Neural-network predictions for possibly hypothetical materials (not calculations).

- In2Ga2SnTe4 (C2), (51-1) surface: ML-r²SCAN+rVV10 IP 5.10 eV
- Al8Ca8LaSr2CsN16(310) (I4/m): ML-r²SCAN IP 2.38 eV